Crystal & Space group & Case & Functional & Remark & Result \\
\hline
SrYScO4 & Pnma & fluorine interstitial defect (F_i) & an ML model of the study of a defect (r2SCAN, against HSE06's band edges, with one trapped carrier's self-interaction removed) & further charges may be stable & ΔE_f of the defect at midgap under optimal growth conditions for its formation 1.24 eV \\
bilayer Sb2SeS2 & - & - & ML-r2SCAN+rVV10 & this method failed a lab check & W_sep 0.287 J/m^2 \\
Au(111) on CaTiO3(100) (orthorhombic perovskite structure) & - & - & ML-r2SCAN+rVV10 with HSE06 band edges & - & electron Schottky barrier 0.73 eV \\
TiMn6Sn6 & P6/mmm & - & ML-r2SCAN & - & plasma frequency 3.01 eV \\
CuScSe2 & I-42d & scandium interstitial (Sc_i) & ML-r2SCAN+rVV10 with HSE06 band edges & further charges may be stable & ε(+/0) − E_v 1.97 eV \\
Rb3CePu2S6 & C2/m & - & ML-r2SCAN+rVV10 & - & m_h 28.4 m_e \\
AgAu4Co3 & I4/mmm & - & ML-r2SCAN & - & plasma frequency 5.37 eV \\
Ac2Rb2HfS6 & C2/m & - & ML-r2SCAN & - & estimated bandgap 2.77 eV \\
film of BeO(11-20) on BaSe3(001) & - & - & ML-r2SCAN+rVV10 with HSE06 band edges & - & valence band lineup (film measured from the substrate) -2.15 eV \\
Bi3Fe5O12 & Ia-3d & (110)-oriented surface, from the bulk band edges & ML-r2SCAN+U & - & valence band maximum below the vacuum level 5.84 eV \\
ordered AlAs0.75P0.25 & Pmm2 & neutral vacant arsenic site (Va_As), in the arsenic-rich limit & ML-r2SCAN+rVV10 & - & formation enthalpy 4.50 eV \\
Ti6TaAl5 & Pbam & - & ML-r2SCAN & - & bulk modulus B 124 GPa \\